Approximate values: calculated results with some random noise added.

Density functional theory with approximate r2SCAN puts the lowest energy found relative to the nearest pair (charge -2, 4.49 Å apart) for a defect pair of a lithium-on-gallium substitution and a sulfur-on-oxygen substitution in monoclinic Ga<sub>2</sub>O<sub>3</sub> at about 0.21 eV.
We report the approximate r2SCAN+rVV10 with HSE06 band edges electron barrier from the lower sheet into the upper for the 2D heterostructure HfNCl/BiITe as 0.9 eV.
This section concerns a defect pair of a nitrogen-on-oxygen substitution and a nitrogen-on-oxygen substitution in hexagonal GeO<sub>2</sub>, whose metastable transition level below conduction band (0/-1) in approximate HSE06 is about 1.12 eV.
For reference, the approximate PBE0 binding energy (positive if they attract) (Y_Hf(0) + Y_Hf(0) → Y_Hf–Y_Hf(0)) for Y on Hf's site next to Y on Hf's site in HfZrO4 (Pc, an ordered alloy) is 0.09 eV.
For the segregation energy at the deepest site of Sr dissolved in Ag at 800 K, approximate r2SCAN yields -0.77 eV.
The approximate HSE06 data give the segregation energy (from the interior of GaP) for the GaP/Si(001) interface containing O interstitials (sheet concentration of 1.69×10¹⁴ atoms/cm²) as -1.62 eV.
With approximate r2SCAN+rVV10, the work of separation for rhombohedral MoS<sub>2</sub>(0001) covered by TaN(10-11) [P-6m2] (remark: this method failed a lab check: work of separation) is about 2.2 J/m².
